Learned estimates of DFT results for known or invented materials

| Formula | Space group | Case | Functional | Remark | Result |
|---|---|---|---|---|---|
| Ba2(SeO3)2(SeO4) | C2 | - | ML-r2SCAN meta-GGA | - | orientation-averaged linear expansion coefficient α(300 K) 17.0 ppm/°C |
| Tl4Ca3O9 | Cm, monoclinic | - | ML-r2SCAN meta-GGA | without LO-TO splitting | ω_max(Γ) 575 cm-1 |
| La4Ni6Mo3Au4 | P-62m, hexagonal | - | ML-DFT (PBEsol) | - | bulk resistivity at room temperature 96 μΩ·cm |
| Ba2SrTeSe2 | P1, triclinic | (-211) slab, from the bulk band edges | ML-r2SCAN+rVV10 | - | IP 4.57 eV |
| In0.8125Ga0.1875As/InAs0.5P0.5 on GaSb(001) | - | - | ML-HSE06+SOC | this method failed a lab check | barrier height for electrons going from In0.8125Ga0.1875As to InAs0.5P0.5 0.24 eV |
| Ba9Ca17BeO27 | R3m, rhombohedral | - | ML-r2SCAN meta-GGA | - | B0 94 GPa |
| ML HfSe2 supported on VTe2 | - | - | ML-r2SCAN+rVV10 with HSE06 band edges | this method failed a lab check | n-type Schottky barrier height 0.27 eV |
| LiAsO3 | P21/m, monoclinic | (001) slab | ML-r2SCAN+rVV10 | - | IP 7.95 eV |
| Ba5NbTc2NO11 | Pnma, orthorhombic | - | ML-r2SCAN meta-GGA | - | B0 124 GPa |
| ML HfS2 supported on ZrTe2 | - | - | ML-r2SCAN+rVV10 with HSE06 band edges | this method failed a lab check | n-type Schottky barrier height 0.29 eV |
| Tl(0001)/MgO(001) | - | - | ML-r2SCAN+rVV10 with HSE06 band edges | - | n-type Schottky barrier height 3.42 eV |
| NaRhCl4 | P1, triclinic | - | ML-r2SCAN+rVV10 | - | B0 21.8 GPa |
| AlSbO3 | Pnma, orthorhombic | - | ML-HSE06+D3 | - | predicted energy gap 3.40 eV |
| BaMgAsF | P4/nmm, tetragonal | fluorine vacancy, in the growth environment that most promotes this defect | ML-r2SCAN with HSE06 band edges | further charges may be stable | formation energy with the Fermi level at midgap 0.04 eV |
| film of Mg(0001) on cubic C(111), fit 3 | - | - | ML-r2SCAN+rVV10 | this method failed a lab check | W_sep 4.35 J m⁻² |
| Mg19V3In6Pd3 | P42/mcm, tetragonal | - | ML-DFT (PBEsol) | - | G 29.9 GPa |
| amorphous Hf0.5Sn0.5O1.22N0.52 on GaAs | - | - | ML-r2SCAN with hybrid band edges | a learned potential made the glass; this method failed a lab check | conduction band offset (Hf0.5Sn0.5O1.22N0.52 minus GaAs) 0.13 eV |
| V5Sn3Pd4 | C222, orthorhombic | (010) slab | ML-r2SCAN meta-GGA | - | work function φ 4.47 eV |
| NiGe2 | I4/mcm, tetragonal | interstitial germanium (Ge_i) diffusion, path: the easiest | ML-r2SCAN on a learned potential's paths | - | migration energy ΔEm 0.09 eV |
| GaN covered by a-HoTaO5 | - | - | ML-r2SCAN with hybrid band edges | a learned potential made the glass; this method failed a lab check; 4f levels left out | conduction band offset (HoTaO5 minus GaN) 1.68 eV |
| I-42d CuAlS2(110) on Ia-3 AgSbF6(110) | - | - | ML-r2SCAN+rVV10 with HSE06 band edges | - | barrier height for holes going from CuAlS2 to AgSbF6 1.93 eV |
| GdLu2H3O3 | Pnma, orthorhombic | (100) slab, from the bulk band edges | ML-r2SCAN meta-GGA | - | IP 5.44 eV |
| Rb4Th2(Sb2Se6)3 | P-1, triclinic | rubidium vacancy | ML-r2SCAN+rVV10 with HSE06 band edges | further charges may be stable | charge-state transition level (−/0) referenced to the VBM 0.22 eV |
| AgCd2AlTe4 | I-42m, tetragonal | copper substituting for aluminum | ML-HSE06 hybrid DFT | further charges may be stable | charge-state transition level (−/0) referenced to the VBM 0.28 eV |